Source of all values: a machine-learned model estimating the named method's output, not calculations or measurements. Some random noise has been added.

We consider a pair of adjacent defects in orthorhombic Si2N2O comprising a single Sn atom replacing Si and P at a site normally held by O (remark: all defects neutral), for which the surrogate HSE06 pairwise binding energy is 0.9 eV.
For a system consisting of V(110)/rhombohedral perovskite-type LaAlO3(11-20) with 4.9 Mn atoms per square nanometre between film and substrate (remark: not checked against measurements), the surrogate r2SCAN relaxed adhesion energy (work per area to split the interface, minimized over which surface keeps the impurity) is 1.64 J/m².
The table lists the surrogate r2SCAN relaxed work of adhesion for a layer of Pd(001) on a substrate of rutile-type IrO2(110) with 8.0 Mg atoms per square nanometre sandwiched between them (remark: not checked against measurements) as 2.5 J/m².
Applied to the Ir(111)/rhenium diboride-type ReB2(10-10) interface after the addition of 5.8e14 atoms/cm² of Cl (remark: this method has passed no lab check, and failed one on pairs that react), surrogate r2SCAN+rVV10 gives the impurity-modified work of separation as 0.3 J/m2.
